Estimates for ideal, clean interfaces

| Compound | Theory | Remark | Result |
|---|---|---|---|
| ThN(100) grown on Ba2OTe(001) | estimated r²SCAN+rVV10 | this method failed a lab check: work of separation | work of interfacial separation 0.7 J/m² |
| La(001) on Ta-ended TaB2(0001) (aluminium diboride structure) | estimated r²SCAN+rVV10 | this method has passed no lab check, and failed one on pairs that react | work of separation (WoS) 2.9 J/m² |
| I-42d AgInS2(110) on F-43m AlAs(110) | estimated r²SCAN+rVV10 | - | work of interfacial separation 1.6 J/m² |
| Ta2N(11-2-1) grown on Lu(0001) | estimated r²SCAN+rVV10 | - | work of interfacial separation 3.5 J/m² |